Compound; Symmetry; Functional; Remark; Result
Sr2B2O5(100) (P21/c) grown on AlP(110) (F-43m); -; ML-r²SCAN+rVV10; this method failed a lab check; interface separation energy 1.21 J m⁻²
orthorhombic ThTa2O7; C2221; ML-DFT (r2SCAN); -; average electron effective mass 1.74 mₑ